Compound & Symmetry & Theory & Effective mass (holes) [mₑ] \\
\hline
CaNiCo$_2$F$_8$ & P2/m & ML-r2SCAN+U & 28 \\